Surrogate-model predictions

wurtzite zinc(II) oxide, migration of the Nb interstitial, q = +1 | estimated r²SCAN | migration barrier: 1.01 eV
diamond-cubic carbon, migration of the S interstitial, q = -2 | surrogate r²SCAN | migration barrier: 4.28 eV
zinc-blende ZnS, diffusion of the W(Zn)-V(Zn) complex, q = -2 | ML-estimated r²SCAN | migration barrier: 1.77 eV
Al2O3 (C2/m), P migration by the vacancy mechanism, θ-phase, on O's site, paired with a vacancy of O, charge -1 | ML-r²SCAN | migration barrier: 4.31 eV
monoclinic zirconium oxide, migration of the W interstitial, q = +4 | ML-estimated r²SCAN | migration barrier: 2.38 eV
rhombohedral lithium tantalate, migration of the Te interstitial, q = 0 | surrogate r²SCAN | migration barrier: 0.77 eV
polar orthorhombic hafnium dioxide, migration of the Se interstitial, q = +2 | ML-predicted HSE | migration barrier: 1.54 eV
YF3 (Pnma), S migration by the vacancy mechanism, orthorhombic, on F's site, paired with a vacancy of F, charge 0 | surrogate r²SCAN | migration barrier: 0.93 eV
ZrN (Fm-3m), Ca migration by the vacancy mechanism, rock-salt, on N's site, paired with a vacancy of N | ML-estimated r²SCAN | migration barrier: 3.41 eV
zinc-blende boron arsenide, migration of the Zr interstitial, q = +2 | ML-r²SCAN | migration barrier: 2.55 eV
GaN (P63mc), Ru migration by the interstitial mechanism, wurtzite, charge +4 | ML-r²SCAN | migration barrier: 2.14 eV
α-quartz germanium oxide, migration of the Fe interstitial, q = +1 | surrogate r²SCAN | migration barrier: 0.21 eV
NiSi (Pnma), W migration by the vacancy mechanism, orthorhombic, on Si's site, paired with a vacancy of Si | ML-r²SCAN | migration barrier: 1.91 eV
β-gallia, migration of the Nb interstitial, q = +5 | estimated HSE | migration barrier: 1.67 eV
anatase titania, diffusion of the Ca(Ti)-V(Ti) complex, q = -6 | surrogate r²SCAN | migration barrier: 2.29 eV
Y2O3 (Ia-3), Si migration by the interstitial mechanism, bixbyite, charge +2 | surrogate r²SCAN | migration barrier: 1.71 eV
InP (F-43m), H migration by the interstitial mechanism, zinc-blende, charge -1 | ML-r²SCAN | migration barrier: 1.17 eV
rhombohedral yttrium oxyfluoride, diffusion of the Sb(Y)-V(Y) complex, q = -1 | estimated r²SCAN | migration barrier: 3.4 eV
rock-salt titanium monocarbide, diffusion of the Mg(C)-V(C) complex | estimated r²SCAN | migration barrier: 4.78 eV
4H-silicon carbide, diffusion of the Ni(Si)-V(Si) complex, q = +2 | ML-r²SCAN | migration barrier: 4.47 eV
diamond-cubic silicon, diffusion of the Zn(Si)-V(Si) complex, q = -1 | estimated HSE | migration barrier: 1.31 eV
WS2 (P63/mmc), Li migration by the interstitial mechanism, bulk 2H, charge +1 | estimated HSE | migration barrier: 0.53 eV
cuprite dicopper oxide, migration of the Ga interstitial, q = +1 | ML-estimated r²SCAN | migration barrier: 0.58 eV
zinc-blende aluminum arsenide, diffusion of the S(As)-V(As) complex, q = -1 | estimated HSE | migration barrier: 2.61 eV